Estimates, from a fitted model

ML-estimated band gap energy [eV]
Ga0.46Sb1.54Se0.15 0.62
ScAgP2Se5.25S0.75 1.64
Sr2ZnS5 2.73
Te4InBi2Cl 0.61
Cs3Mn2Hg3Bi3Se11 1.33
LiCr0.38Mn1.62O4 1.28
LaK2AgSO2 2.90
YSi2PO8 8.26
HfTe1.57Se0.43 0.37
InSb2O4Cl 2.79
Sb1.8Cr0.2Te3 0.23
Ge0.17Sn0.83S 1.28
CsBiPbSe3 0.70
Mn2BaSb0.06As1.94 0.78
Ce3Ag0.81Sn0.92Zr0.08S7 1.93
Imma La0.99Zr1.01Cl0.66O2.28 2.02
TeS (P42/mmc, No. 131) 1.30
Rb2In2GeO6 3.51
BiTeRh0.04Br0.96 0.52
Ti0.3Zr0.7O2 (P42/mnm, No. 136) 3.68
Cs1.9Rb0.1In2Cl6 (I4/m, No. 87) 2.96
Cs5As5Se12 (P-4, No. 81) 1.69
KInZnS3 3.08
Al0.48Ga0.52P 2.38